Calculated results with some random noise added

* m-ZrO2, Nb-on-Zr substitution paired with C on the O sublattice at nearest-neighbour distance: approximate HSE06 energy lowering upon pairing, C_O(-2) + Nb_Zr(+1) → C_O–Nb_Zr(-1) 1.08 eV
* α-quartz SiO2 (space group P3221), Ge_Si-P_Si pair: approximate HSE06 binding energy of the neutral pair 0.89 eV
* crystalline InGaZnO4, with Ga and Zn ordered in rows, fluorine atom occupying an oxygen site next to hafnium at an indium site: approximate HSE06 binding energy (positive if they attract) (between neutral defects) -0.4 eV
* wurtzite AlN (space group P63mc), Ca_Al substitutional defect in the first coordination shell of C occupying one N site: approximate HSE06 reaction energy gain for C_N(0) + Ca_Al(0) → C_N–Ca_Al(0) 1.08 eV
* zinc-blende GaP (space group F-43m), complex of N at a P site and Te in place of one P atom: approximate HSE06 (remark: the host may rearrange around N_P–Te_P(-1)) binding energy (positive if they attract) (N_P(0) + Te_P(+1) + 2 e⁻ → N_P–Te_P(-1)) 0.98 eV
* monoclinic HfO2, Al on the Hf site paired with a Cu_i interstitial: approximate HSE06 (remark: the host may rearrange around Al_Hf(+1)) binding energy evaluated at the host's own trapped hole's level 0.97 eV
* zinc-blende InP (space group F-43m), Mg occupying one In site and substitutional Zn on the In site side by side: approximate HSE06 binding energy for E_F pinned at mid-gap -0.34 eV
* rhombohedral LaAlO3, F_O-F_O pair: approximate HSE06 binding energy for all-neutral constituents -0.02 eV
* rutile SnO2, V_O vacancy beside an In atom occupying a Sn site: approximate HSE06 neutral-state association energy 2.51 eV
* α-Al2O3 (space group R-3c), Hf at a site normally held by Al immediately neighbouring Zr substituting for Al: approximate HSE06 binding energy in the neutral charge state 1.57 eV
* β-Si3N4, Ti_Si substitutional defect next to a single C atom replacing Si: approximate HSE06 binding energy (positive if they attract) (C_Si(+1) + Ti_Si(0) → C_Si–Ti_Si(+1)) 0.51 eV
* Hf0.5Zr0.5O2 in hafnia's polar orthorhombic form, with Hf and Zr in alternate (001) planes, La-on-Hf substitution directly beside an empty O lattice site: approximate HSE06 equilibrium binding energy at mid-gap 0.73 eV
* wurtzite GaN (space group P63mc), H interstitial with Sc substituting for Ga as its nearest neighbour: approximate HSE06 pair binding energy for a Fermi level at mid-gap 0.47 eV
* wurtzite ZnO, 1NN complex of substitutional Sn on the Zn site with substitutional Cl on the O site: approximate HSE06 pair binding energy at total charge +3 -0.98 eV
* germanium, C_Ge-P_Ge pair: approximate HSE06 binding energy evaluated at mid-gap -0.73 eV
* β-Ga2O3, nearest-neighbour pair of the N-on-O substitution and S at a site normally held by O: approximate HSE06 (remark: N_O–S_O(+5) may not be converged; the host may rearrange around N_O–S_O(+5); S_O(+4) may not be converged; the host may rearrange around S_O(+4)) stabilization energy of the pair in N_O(+1) + S_O(+4) → N_O–S_O(+5) 0.64 eV
* silicon, Au_Si-N_Si complex: approximate HSE06 binding energy (positive if they attract) (Au_Si(0) + N_Si(0) → Au_Si–N_Si(0)) 1.59 eV
* bixbyite Y2O3, substitutional aluminum on the yttrium sublattice next to a zirconium atom occupying an yttrium site: approximate HSE06 complex binding energy for total charge +2 -0.14 eV
* bixbyite In2O3, one Mo atom in place of a host In atom immediately neighbouring C at a site normally held by O: approximate HSE06 (remark: the host may rearrange around C_O–Mo_In(+8); C_O–Mo_In(+8) may not be converged; C_O(+5) may not be converged; a level of C_O–Mo_In may be missing) binding energy (positive if they attract) (C_O(+5) + Mo_In(+3) → C_O–Mo_In(+8)) -4.63 eV
* CuAu-I ordered InGaAs2 (space group P-4m2), Ga vacancy beside substitutional Si on the Ga sublattice, an ordered alloy: approximate HSE06 (remark: Si_Ga–v_Ga can rearrange into a lower defect; v_Ga can rearrange into a lower defect) association energy for Si_Ga(+1) + v_Ga(-2) → Si_Ga–v_Ga(-1) 1.02 eV
* zinc-blende ZnS (space group F-43m), nearest-neighbor pair of a vacancy on the Zn site and substitutional Ag on the Zn sublattice: approximate HSE06 (remark: Ag_Zn–v_Zn(+1) can rearrange into a lower defect; the host may rearrange around Ag_Zn–v_Zn(+1); Ag_Zn–v_Zn can rearrange into a lower defect; the host may rearrange around v_Zn(+1)) pair binding energy (Ag_Zn(0) + v_Zn(+1) → Ag_Zn–v_Zn(+1)) 0.64 eV
* sinoite (Si2N2O), vacant N site beside O substituting for N: approximate HSE06 (remark: v_N(0) can rearrange into a lower defect; v_N can rearrange into a lower defect) neutral binding energy 3.19 eV
* 3C-SiC, nearest-neighbor pair of substitutional C on the Si sublattice and C at a Si site: approximate HSE06 E_B (neutral) -0.25 eV
* diamond, N on C's site next to Si on C's site: approximate HSE06 complex binding energy for total charge +1 1.16 eV